Surrogate-model predictions

We ran surrogate r2SCAN+rVV10 on the cubic cobalt (110)/cubic cadmium telluride (110) interface (remark: this method failed a lab check: work of separation) and found that its ideal work of separation (W_sep) is 1.48 J m⁻². When C54-structured titanium disilicide (010) covered by magnesium (0001) is calculated with surrogate r2SCAN+rVV10 (remark: this method has passed no lab check, and failed one on pairs that react), the separation work is 1.74 J m⁻². We ran surrogate r2SCAN+rVV10 on Pm-3m TbZn(100) on Fd-3m ZrW2(100) and found that its ideal work of separation (W_sep) is 3.89 J m⁻². We ran surrogate r2SCAN+rVV10 on Pm-3m HoTl(100) on Fm-3m LaMg3(111) and found that its ideal work of separation (W_sep) is 2.13 J m⁻². When I41/amd WB(112) on P63/mcm Y5Si3(10-10) is calculated with surrogate r2SCAN+rVV10, the ideal work of separation (W_sep) is 3.36 J m⁻². We ran surrogate r2SCAN+rVV10 on the tantalum nitride (10-11) [P-6m2]/tetragonal titanium trialuminide (101) interface and found that its ideal work of separation (W_sep) is 3.36 J m⁻². When the cubic PrMg₂ (110)/monoclinic cobalt monogermanide (001) interface is calculated with surrogate r2SCAN+rVV10, the ideal work of separation (W_sep) is 3.27 J m⁻². We ran surrogate r2SCAN+rVV10 on the orthorhombic Ru₂Si (010)/tetragonal cadmium tin arsenide (110) interface (remark: this method failed a lab check: work of separation) and found that its ideal work of separation (W_sep) is 2.4 J m⁻². When the cubic YPt₂ (110)/tetragonal Pt₃Ge (112) interface is calculated with surrogate r2SCAN+rVV10, the ideal work of separation (W_sep) is 4.12 J m⁻². When P63/mmc InSe(0001) on P-3m1 Pr2O3(01-11) is calculated with surrogate r2SCAN+rVV10, the ideal work of separation (W_sep) is 0.46 J m⁻². We ran surrogate r2SCAN+rVV10 on the tetragonal manganese aluminum (201)/cubic cesium tellurium bromide (111) interface (remark: this method failed a lab check: work of separation) and found that its ideal work of separation (W_sep) is 0.88 J m⁻². When Cmcm Pd3Te2(010) on P-3m1 Ac2O3(01-11) is calculated with surrogate r2SCAN+rVV10 (remark: this method failed a lab check: work of separation), the ideal work of separation (W_sep) is 1.3 J m⁻². When the tetragonal tantalum tetratelluride (100)/orthorhombic platinum dioxide (010) interface is calculated with surrogate r2SCAN+rVV10 (remark: this method failed a lab check: work of separation), the ideal work of separation (W_sep) is 1.04 J m⁻². We ran surrogate r2SCAN+rVV10 on the tantalum nitride (11-20) [P-62m]/orthorhombic molybdenum diphosphide (111) interface and found that its ideal work of separation (W_sep) is 1.47 J m⁻². When Sn(100) on Ti-ended TiB2(0001) (aluminium diboride structure) is calculated with surrogate r2SCAN+rVV10 (remark: this method has passed no lab check, and failed one on pairs that react), the separation work is 3.61 J m⁻². We ran surrogate r2SCAN+rVV10 on the rhombohedral RbNdS₂ (10-11)/tetragonal lanthanum oxytelluride (102) interface and found that its ideal work of separation (W_sep) is 0.62 J m⁻². We ran surrogate r2SCAN+rVV10 on the trigonal Ti₃O (0001)/cubic MgAu (111) interface and found that its ideal work of separation (W_sep) is 3.2 J m⁻². We ran surrogate r2SCAN+rVV10 on the hexagonal Ti₂InN (0001)/orthorhombic Rb₂PtS₂ (011) interface (remark: this method failed a lab check: work of separation) and found that its ideal work of separation (W_sep) is 1.97 J m⁻². When the orthorhombic molybdenum diphosphide (010)/monoclinic yttrium orthosilicate (11-1) interface is calculated with surrogate r2SCAN+rVV10 (remark: this method failed a lab check: work of separation), the ideal work of separation (W_sep) is 0.7 J m⁻². We ran surrogate r2SCAN+rVV10 on I4/mmm In(101) on R-3c Zr3O(11-23) and found that its ideal work of separation (W_sep) is 2.65 J m⁻². We ran surrogate r2SCAN+rVV10 on the cubic NbIr₃ (100)/tetragonal copper indium telluride (001) interface (remark: this method failed a lab check: work of separation) and found that its ideal work of separation (W_sep) is 3.05 J m⁻². When the hexagonal cadmium (10-11)/cubic LuMg (100) interface is calculated with surrogate r2SCAN+rVV10, the ideal work of separation (W_sep) is 2.45 J m⁻². When the tetragonal Mn₂Au (103)/tetragonal PdHg (101) interface is calculated with surrogate r2SCAN+rVV10, the ideal work of separation (W_sep) is 2.31 J m⁻². We ran surrogate r2SCAN+rVV10 on the hexagonal tungsten diselenide (0001)/orthorhombic beryllium aluminate (100) interface and found that its ideal work of separation (W_sep) is 0.53 J m⁻². When the cubic argon (111)/tetragonal palladium sulfide (101) interface is calculated with surrogate r2SCAN+rVV10, the ideal work of separation (W_sep) is 0.15 J m⁻². When the hexagonal chromium aluminum carbide (0001)/trigonal CaZn₂As₂ (0001) interface is calculated with surrogate r2SCAN+rVV10 (remark: this method failed a lab check: work of separation), the ideal work of separation (W_sep) is 2.62 J m⁻². When the cubic germanium telluride (111)/cubic gallium antimonide (111)A interface is calculated with surrogate r2SCAN+rVV10, the ideal work of separation (W_sep) is 0.79 J m⁻². When the cubic ZrW₂ (111)/cubic iron (110) interface is calculated with surrogate r2SCAN+rVV10, the ideal work of separation (W_sep) is 5.42 J m⁻². We ran surrogate r2SCAN+rVV10 on the cubic tantalum nitride (100)/cubic sodium iodide (110) interface (remark: this method failed a lab check: work of separation) and found that its ideal work of separation (W_sep) is 0.44 J m⁻². We ran surrogate r2SCAN+rVV10 on the cubic cadmium fluoride (110)/tetragonal barium tungstate (001) interface and found that its ideal work of separation (W_sep) is 0.79 J m⁻². When BaO-ended barium stannate (001) covered by nickel monoaluminide (110) is calculated with surrogate r2SCAN+rVV10 (remark: this method failed a lab check: a work of adhesion's change between two substrates), the separation work is 0.93 J m⁻². When Pb(111) on MgTiO3(0001) (ilmenite structure) is calculated with surrogate r2SCAN+rVV10 (remark: this method failed a lab check: a work of adhesion's change between two substrates), the separation work is 0.54 J m⁻².